Properties predicted by machine learning for known or invented materials (not simulated directly)

ML-HSE06+SOC gives Hg0.625Cd0.375Te/Cd0.8125Mg0.1875Te on CdTe(001) (remark: this method failed a lab check) a valence band offset (Hg₀.₆₂₅Cd₀.₃₇₅Te relative to Cd₀.₈₁₂₅Mg₀.₁₈₇₅Te) of 0.4 eV.
ML-HSE06+D3 gives Be2Si2As3P [C2] an estimated electronic band gap of 1.6 eV.
ML-HSE06 hybrid DFT gives SnHgTl₂I₄ [C2/m] an estimated electronic band gap of 1.8 eV.
ML-r2SCAN with HSE06 band edges gives a Mg_Ga center in Ga₂Si₂O₇ [P2₁/c] (remark: further charges may be stable) an acceptor ionization energy (0/-) of 1.7 eV.
ML-r2SCAN meta-GGA gives Ba₆Te₂WO₁₅ [P-3m1] an average linear thermal expansivity at room temperature of 13 ×10⁻⁶ K⁻¹.
ML-r2SCAN+rVV10 gives Mo₂P₄O₁₅ [Pbcn] a B0 of 48 GPa.
ML-r2SCAN+rVV10 predicts that C₄Ru₂I₁₂ (011) [P2₁/c] has a VBM depth below vacuum of 5.6 eV.
ML-r2SCAN meta-GGA predicts that Mn₆MgCa₂As₆ [P4/mmm] has an estimated electronic band gap of 0.3 eV.
ML-r2SCAN meta-GGA predicts that a-Se-Ge-Ga (28 at.% Ge and 20 at.% Ga, balance Se) (remark: a learned potential made the glass) has a zero-frequency dielectric constant of 17.
ML-r2SCAN meta-GGA predicts that Ca₇GeNb₈F₄₈ (01-12) [R3m] has a γ_surf of 0.3 J m⁻².
an ML model of a learned potential gives amorphous Si65Ta30Sc5 oxide a volumetric mass density of 3.7 g/cm3.
ML-r2SCAN+rVV10 gives an I4/mcm BaTe₂(112)/C2/m As₂Te₃(001) junction (remark: this method failed a lab check) a work of separation of 0.5 J m⁻².